# Estimates from a network trained on simulations for materials that may not exist (not first-principles results)

Calculations on TlCrMoF6 (space group C2/c) with ML-HSE06 hybrid DFT yield an estimated E_g of 3.3 eV.

With ML-r2SCAN+rVV10 with HSE06 band edges, we obtain for the cubic barium fluoride (111)/cubic gallium arsenide (111)B interface a VBM of BaF2 relative to GaAs of -5.1 eV.

Calculations on amorphous 38.9Nb2O5–34.7BaO–26.4HfO2 (mol%) with ML-r2SCAN with HSE06's shift (remark: a learned potential made the glass; this method failed a lab check) yield an estimated Tauc-plot optical bandgap of 4.5 eV.

Calculations on TiSbMoO6 (space group No. 2) with ML-r2SCAN meta-GGA yield a high-frequency dielectric constant of 7.0.

Calculations on cubic potassium oxide (111) on a cubic cadmium selenide (110) substrate with ML-r2SCAN+rVV10 (remark: this method failed a lab check) yield an ideal work of separation of 0.3 J/m^2.

With ML-r2SCAN+rVV10, we obtain for monolayer ZrSe2 on Cu3Au(111) an unrelaxed separation energy per unit area of 0.9 J/m^2.

With ML-r2SCAN meta-GGA, we obtain for a-Si0.48Sc0.3Sr0.22O1.145N0.323 (remark: a learned potential made the glass) a ΔE_f of -2.8 eV atom⁻¹.

With ML-r2SCAN+rVV10 with HSE06 band edges, we obtain for platinum(001) on a titanium dioxide (110) (rutile structure) substrate a barrier height Φ_Bn of 0.7 eV.

With ML-r2SCAN+rVV10 with HSE06 band edges, we obtain for cubic zirconium dodecaboride (110) on top of wolframite indium niobate (110) (remark: this method failed a lab check) a barrier height Φ_Bn of 0.9 eV.

With ML-r2SCAN meta-GGA, we obtain for the H_Cl–Cl_H double antisite in C4H13Cl2N5O2 (space group No. 15) (charge: 0) an antisite pair formation energy (nearby sites) of 2.1 eV.

Calculations on Sc4Pd2CuZn (space group Cmc21) with ML-r2SCAN meta-GGA yield a Drude plasma frequency of 3.6 eV.

Calculations on the (0001) surface of Ca3Ta2N4 (space group P-3m1) with ML-r2SCAN meta-GGA yield a surface energy σ of 0.7 J/m^2.